{"formula": "BiP2O6F", "sg": "P21/c", "xc": "ML-r2SCAN and r2SCAN+rVV10", "static k value": 12.0}
{"formula": "BaNb2S6", "sg": "Amm2", "xc": "ML-G0W0 with spin-orbit coupling", "predicted band gap [eV]": 1.24}
{"formula": "BaAs2O6", "sg": "C2/c", "case": "La_Ba, Δμ at the growth limit of lowest defect ΔH_f", "xc": "ML-r2SCAN with HSE06 band edges", "remark": "further charges may be stable", "defect formation energy at mid-gap [eV]": 0.28}
{"formula": "melt-quenched amorphous Zn20.2Ga11.8Sn6.7Si3.4O58", "xc": "ML-r2SCAN+rVV10", "remark": "a learned potential made the glass", "mass density ρ_m [g/cm3]": 5.40}
{"formula": "AlGaAs (Al content 93.75%)/InAlAs (In content 6.25%) heterostructure, coherently strained to (110)-oriented GaAs", "xc": "ML-HSE06+SOC", "remark": "this method failed a lab check", "VBM of the first layer relative to the second layer [eV]": -0.04}
{"formula": "HfGeF8", "sg": "Pbcm", "xc": "ML-r2SCAN+rVV10", "G [GPa]": 42.2}
{"formula": "Pm-3n Nb3Te(111) on Ima2 Ba2In2O5(100)", "xc": "ML-r2SCAN+rVV10 with HSE06 band edges", "remark": "this method failed a lab check", "electron injection barrier [eV]": 0.06}
{"formula": "amorphous As45Ga25Te24Se6", "xc": "ML-r2SCAN+D3", "remark": "a learned potential made the glass", "energy of formation per atom [eV per atom]": -0.15}
{"formula": "RbGe3As3", "sg": "Pnma", "case": "O_As, Δμ at the growth limit of lowest defect ΔH_f", "xc": "ML-r2SCAN+rVV10 with HSE06 band edges", "remark": "further charges may be stable", "defect formation energy at mid-gap [eV]": 1.83}
{"formula": "Ga2Co2Re3B6", "sg": "P6mm", "xc": "ML-r²SCAN", "G [GPa]": 131}
{"formula": "V6TcPt", "sg": "I4/mmm", "case": "(104) surface", "xc": "ML-r²SCAN", "E_surf [J m⁻²]": 3.12}
{"formula": "BaTh4(AsO4)6", "sg": "C2", "case": "T = 300 K", "xc": "ML-r²SCAN", "lattice thermal conductivity κ_l in the absence of isotopic disorder [W/mK]": 1.26}
{"formula": "Sc4Ti3SnO14", "sg": "R-3m", "xc": "ML-r²SCAN", "K_0 [GPa]": 208}
{"formula": "GaFe4SbPtO12", "sg": "Pbcn", "case": "T = 300 K", "xc": "ML-r2SCAN+U", "lattice thermal conductivity κ_l in the absence of isotopic disorder [W/mK]": 9.0}
{"formula": "C16H14O2", "sg": "P2_12_12", "xc": "ML-r²SCAN", "high-frequency dielectric constant": 2.97}
{"formula": "Ti3Cu4/CdS(000-1) Schottky contact", "xc": "ML-r2SCAN with HSE06 band edges", "remark": "this method failed a lab check", "electron injection barrier [eV]": 0.32}